Predictions of a model fitted to DFT for real and hypothetical materials.

[ML-r2SCAN] monoclinic KTlCS3 (space group Cc, no. 9): high-frequency dielectric constant ε∞ (r2SCAN) = 4.6
[ML-r2SCAN+rVV10] orthorhombic Sb3AsSe6 (space group Cmc2_1, no. 36): average electron effective mass = 0.5 m₀